junction between β-Ga2O3 and β-Ga0.75Al1.25O3 grown on β-In0.25Ga1.75O3(−201) by an ML model of a dielectric-dependent hybrid + SOC (remark: this method failed a lab check) → hole barrier from the first layer into the second 0.2 eV
PbTiO3/K0.5Ag0.5Ta0.75Sb0.25O3 on SrTiO3(001) by an ML model of a dielectric-dependent hybrid + SOC (remark: this method failed a lab check) → hole barrier from the first layer into the second 1.1 eV
junction between BiScO3 and KNbO3 grown on YInO3(001) by an ML model of a dielectric-dependent hybrid + SOC (remark: this method failed a lab check) → hole barrier from the first layer into the second 0.5 eV
junction between BiInO3 and Bi0.5La0.5ScO3 grown on PbTiO3(001) by an ML model of a dielectric-dependent hybrid + SOC (remark: this method failed a lab check) → hole barrier from the first layer into the second 0.0 eV